formula  theory  remark  Schottky barrier to the conduction band [eV]
film of R-3 Pd20Te7 (01-12) on Pbcn CaB2O4 (001)  ML-r²SCAN+rVV10 with HSE06 band edges  this method failed a lab check  3.74
film of I41/amd Sn (100) on P6/mmm Li3N (11-20), coincidence cell 2  ML-r²SCAN+rVV10 with HSE06 band edges  this method failed a lab check  0.59
film of Fm-3m TaN (100) on I-42m Cu2HgGeS4 (103), coincidence cell 2  ML-r²SCAN+rVV10 with HSE06 band edges  this method failed a lab check  0.53
film of Fd-3m SrPd2 (110) on F-43m InP (110)  ML-r²SCAN+rVV10 with HSE06 band edges  this method failed a lab check  0.47
Pm-3m YPd3(111) on R-3m Bi2Te2Se(0001)  ML-r²SCAN+rVV10 with HSE06 band edges  this method failed a lab check  -0.74
Im-3m Mo(111) on Fd-3m C(111)  ML-r²SCAN+rVV10 with HSE06 band edges  this method failed a lab check  4.10
film of P4/mmm NbRu (101) on P4/nmm WO3 (001)  ML-r²SCAN+rVV10 with HSE06 band edges  this method failed a lab check  -0.92
film of Pm-3m ScRh3 (111) on P21/c BaO2H2 (10-1)  ML-r²SCAN+rVV10 with HSE06 band edges  this method failed a lab check  2.30
film of I4/mcm W2B (101) on Pnma SnSe (100)  ML-r²SCAN+rVV10 with HSE06 band edges  this method failed a lab check  0.12
film of P-6m2 ZrTe (10-10) on P4/nmm PrOI (001)  ML-r²SCAN+rVV10 with HSE06 band edges  this method failed a lab check; 4f levels left out  2.25
film of C2/m Ni3Sn4 (100) on Pm-3m Ca3SnO (110)  ML-r²SCAN+rVV10 with HSE06 band edges  this method failed a lab check  0.63
film of Fm-3m HoS (100) on P63mc AlN (10-10)  ML-r²SCAN+rVV10 with HSE06 band edges  this method failed a lab check; 4f levels left out  2.09
Fd-3m HfW2(110) on P21/m TiS3(001)  ML-r²SCAN+rVV10 with HSE06 band edges  this method failed a lab check  -0.02
film of Pm-3m CoGa (110) on Pmc21 AlInN2 (010) [wurtzite (10-10)]  ML-r²SCAN+rVV10 with HSE06 band edges  this method failed a lab check  0.75
Fm-3m DyH2(111) on Pa-3 ZnSe2(100)  ML-r²SCAN+rVV10 with HSE06 band edges  this method failed a lab check; 4f levels left out  0.84
film of P63/mmc WB2 (0001) on P3121 Te (10-10)  ML-r²SCAN+rVV10 with HSE06 band edges  this method failed a lab check  0.27
film of Pnma Ni2Ge (001) on Fm-3m SrO (100)  ML-r²SCAN+rVV10 with HSE06 band edges  this method failed a lab check  1.76
film of R-3c Ni3C (01-12) on R-3m B (01-12)  ML-r²SCAN+rVV10 with HSE06 band edges  this method failed a lab check  1.44
film of P42/mnm RuO2 (100) on Fm-3m BaO (100)  ML-r²SCAN+rVV10 with HSE06 band edges  this method failed a lab check  2.71
film of P63/mmc Ti3Al (0001) on I4/mmm La2O2Te (102)  ML-r²SCAN+rVV10 with HSE06 band edges  this method failed a lab check  0.76
film of P-62m Pd2Si (0001) on P21/c La2SiO5 (100)  ML-r²SCAN+rVV10 with HSE06 band edges  this method failed a lab check  2.74
film of Pmmn Cu3Sn (100) on P-3m1 CaI2 (0001)  ML-r²SCAN+rVV10 with HSE06 band edges  this method failed a lab check  1.82
film of Im-3m Ta (110) on F-43m ZnS (111)A  ML-r²SCAN+rVV10 with HSE06 band edges  this method failed a lab check  1.16
I4/mmm TiAl3(112) on P63mc AlN(11-20)  ML-r²SCAN+rVV10 with HSE06 band edges  this method failed a lab check  2.44
film of I4/mmm SrGa4 (112) on I-42d ZnSnAs2 (100)  ML-r²SCAN+rVV10 with HSE06 band edges  this method failed a lab check  0.22
film of P63/mmc Er (0001) on P63/mmc SrIn2P2 (0001)  ML-r²SCAN+rVV10 with HSE06 band edges  this method failed a lab check; 4f levels left out  0.82
film of I4/mmm Mn2Au (001) on Pnma SrZnO2 (101)  ML-r²SCAN+rVV10 with HSE06 band edges  this method failed a lab check  0.79
film of Fm-3m TiN (100) on Cmc21 TiSiTe4 (010)  ML-r²SCAN+rVV10 with HSE06 band edges  this method failed a lab check  0.31
film of P-3m1 Co2AlSi2 (01-11) on F-43m ScNiSb (100)  ML-r²SCAN+rVV10 with HSE06 band edges  this method failed a lab check  0.24
film of I4/mmm WSi2 (101) on P21/c TaON (111)  ML-r²SCAN+rVV10 with HSE06 band edges  this method failed a lab check  0.31
film of Pm-3m ScPd3 (110) on F-43m TiPtGe (110)  ML-r²SCAN+rVV10 with HSE06 band edges  this method failed a lab check  1.05
Pm-3m SrTl(110) on Fm-3m RbI(100), fit 3  ML-r²SCAN+rVV10 with HSE06 band edges  this method failed a lab check  0.79